fwiw the ML-estimated volume per atom of CoH₅C₃FS₅ is 14.6 Å³
fwiw the ML-estimated in-plane lattice constant of cubic Eu₀.₀₉₆Ca₀.₈₆₄Si₄Bi₁₁.₉₄ (No. 204) is 13.8 ångströms
fwiw the ML-estimated C13 of F₂ is 3.1 GPa
fwiw the ML-estimated highest phonon frequency of SI4 is 317 cm⁻¹